Estimates from a network trained on simulations for possibly hypothetical materials (not simulated directly).

Calculations on Ir(111) on a La2SiO5(100) substrate with ML-r2SCAN+rVV10 with HSE06 band edges yield an n-type SBH of 3.47 eV. Calculations on TiAl(101) on a ThO2(110) substrate with ML-r2SCAN+rVV10 with HSE06 band edges yield an n-type SBH of 2.01 eV. Calculations on Al3Sc(111) on LiAlO2(100) (γ-LiAlO2 structure) with ML-r2SCAN+rVV10 with HSE06 band edges yield an n-type SBH of 2.11 eV. Calculations on Ga(010) on a CeO2(111) substrate with ML-r2SCAN+rVV10 with HSE06 band edges yield an n-type SBH of 0.76 eV. Calculations on TiN(001) on LiCl(110) (rock salt structure) with ML-r2SCAN+rVV10 with HSE06 band edges yield an n-type SBH of 2.65 eV. With ML-r2SCAN+rVV10 with HSE06 band edges, we obtain for Ta(110) on a ZnF2(110) substrate an n-type SBH of 1.39 eV. With ML-r2SCAN+rVV10 with HSE06 band edges, we obtain for Cr(110) on Sr-ended SrHfO3(101) (orthorhombic perovskite structure) an n-type SBH of 1.87 eV. Calculations on Ba(110) on HfGeO4(001) (scheelite structure) with ML-r2SCAN+rVV10 with HSE06 band edges yield an n-type SBH of 1.33 eV. With ML-r2SCAN+rVV10 with HSE06 band edges, we obtain for Mo(110) on LiGaO2(100) (β-NaFeO2 structure) an n-type SBH of 1.15 eV. Calculations on Co(0001) on a BaO-terminated BaSnO3(001) substrate with ML-r2SCAN+rVV10 with HSE06 band edges yield an n-type SBH of -0.41 eV. With ML-r2SCAN+rVV10 with HSE06 band edges, we obtain for Re(0001) on a KMgF3(110) substrate an n-type SBH of 3.45 eV. With ML-r2SCAN+rVV10 with HSE06 band edges, we obtain for CuPd(110) on a MgF2(100) substrate an n-type SBH of 2.96 eV. With ML-r2SCAN+rVV10 with HSE06 band edges, we obtain for Os(0001) on LaPO4(010) (monazite structure) an n-type SBH of 3.80 eV. Calculations on Be(0001) on a SnO2(100) substrate with ML-r2SCAN+rVV10 with HSE06 band edges yield an n-type SBH of -0.58 eV. With ML-r2SCAN+rVV10 with HSE06 band edges, we obtain for Rh(111) on a LiNbO3(11−20) substrate an n-type SBH of 1.37 eV. With ML-r2SCAN+rVV10 with HSE06 band edges, we obtain for Ta(110) on Ti-ended PbTiO3(100) (tetragonal perovskite structure) an n-type SBH of 0.29 eV. With ML-r2SCAN+rVV10 with HSE06 band edges, we obtain for Pt(111) on a Ca-terminated CaZrO3(010) substrate an n-type SBH of 2.66 eV. Calculations on Ag(001) on a BeO(10−10) substrate with ML-r2SCAN+rVV10 with HSE06 band edges yield an n-type SBH of 5.08 eV. With ML-r2SCAN+rVV10 with HSE06 band edges, we obtain for Cu3Au(111) on a brookite-structured TiO2(110) substrate an n-type SBH of 0.43 eV. Calculations on CuAu(101) on a LiTaO3(10−10) substrate with ML-r2SCAN+rVV10 with HSE06 band edges yield an n-type SBH of 1.71 eV. Calculations on Pt(001) on a HfGeO4(112) substrate with ML-r2SCAN+rVV10 with HSE06 band edges yield an n-type SBH of 3.30 eV. Calculations on La(111) on a LaOCl(001) substrate with ML-r2SCAN+rVV10 with HSE06 band edges yield an n-type SBH of 0.79 eV. Calculations on La(111) on CaMoO4(001) (scheelite structure) with ML-r2SCAN+rVV10 with HSE06 band edges yield an n-type SBH of 0.46 eV. Calculations on CoAl(110) on LaAlO3(11−20) (rhombohedral perovskite structure) with ML-r2SCAN+rVV10 with HSE06 band edges yield an n-type SBH of 1.56 eV.